Surrogate-model predictions

Task: estimate the ML-HSE06 result for the +2 state of Mn on the C site paired with a C vacancy in SiC (space group F-43m) (3C).
Answer: migration barrier 5.12 eV

Task: estimate the ML-estimated r2SCAN result for As_Te with a neighbouring V_Te [-1] in zinc-blende ZnTe.
Answer: migration barrier 1.99 eV

Task: estimate the surrogate r2SCAN result for interstitially diffusing Cu in the +3 charge state in anatase TiO2.
Answer: rate-limiting migration barrier 1.07 eV

Task: estimate the ML-predicted HSE06 result for P substituting Se and migrating via a Se vacancy carrying total charge +1 in zinc-blende ZnSe.
Answer: kinetic barrier to long-range diffusion 1.67 eV

Task: estimate the surrogate HSE06 result for C(i) in the +4 charge state in ZrSiO4 (space group I41/amd) (zircon-type).
Answer: migration barrier 1.92 eV

Task: estimate the ML-estimated r2SCAN result for the +4 state of the interstitial Si atom in CdTe (zinc-blende).
Answer: migration barrier 1.3 eV

Q: What does estimated r2SCAN give for the +1 state of the interstitial H atom in SiO2 (α-quartz)?
A: The migration barrier is 0.54 eV.

Q: What does ML-r2SCAN give for the +3 state of the La interstitial in rutile GeO2?
A: The migration barrier is 2.13 eV.

Q: What does ML-estimated HSE06 give for N_Si + V_Si complex with charge +2 in Si (space group Fd-3m) (diamond-cubic)?
A: The long-range migration barrier is 3 eV.

Task: estimate the surrogate r2SCAN result for Nb in interstitial configuration in the +1 charge state in bulk hexagonal BN.
Answer: migration barrier 0.39 eV

Q: What does ML-r2SCAN give for S atom at an interstitial site with charge -2 in C (diamond-cubic)?
A: The long-range migration barrier is 3.66 eV.

Task: estimate the estimated r2SCAN result for Co in interstitial configuration carrying total charge +3 in cuprite Cu2O.
Answer: migration barrier 0.76 eV

Task: estimate the ML-HSE06 result for interstitial vanadium diffusion in ordered zinc-blende SiGe (charge state +1).
Answer: migration barrier 1.14 eV

Q: What does surrogate r2SCAN give for Fe migration by the vacancy mechanism in GaN (space group P63mc) (wurtzite, on Ga's site, paired with a vacancy of Ga, charge +2)?
A: The activation energy for migration is 2.73 eV.

Task: estimate the estimated r2SCAN result for Mn(Sn) diffusing via V(Sn), q = -4 in rutile SnO2.
Answer: kinetic barrier to long-range diffusion 2.62 eV

Task: estimate the ML-estimated HSE06 result for S migration by the interstitial mechanism in GaAs (space group F-43m) (zinc-blende, charge -2).
Answer: migration barrier 1.09 eV

Task: estimate the estimated r2SCAN result for the +1 state of mobile interstitial Mo in GaSb (space group F-43m) (zinc-blende).
Answer: energy barrier for diffusion (excluding formation) 0.95 eV

Task: estimate the ML-estimated r2SCAN result for diffusing I interstitials in charge state +1 in HfO2 (polar orthorhombic).
Answer: migration barrier 1.23 eV

Q: What does estimated r2SCAN give for Ta(N) diffusing via V(N) in TiN (rock-salt)?
A: The migration enthalpy is 4.28 eV.

Task: estimate the surrogate r2SCAN result for C(i) in the -2 charge state in ZrO2 (tetragonal).
Answer: kinetic barrier to long-range diffusion 1.76 eV

Task: estimate the estimated HSE06 result for Ba migration by the interstitial mechanism in AlN (space group P63mc) (wurtzite, charge +2).
Answer: energy barrier for diffusion (excluding formation) 1.18 eV

Q: What does ML-predicted HSE06 give for N_int, q = +1 in Al2O3 (corundum)?
A: The long-range migration barrier is 2.89 eV.

Task: estimate the surrogate HSE06 result for W_int, q = +2 in AlAs (space group F-43m) (zinc-blende).
Answer: activation energy for migration 1.53 eV

Q: What does surrogate r2SCAN give for Hf_i in the +2 charge state in wurtzite BeO?
A: The migration barrier is 1.59 eV.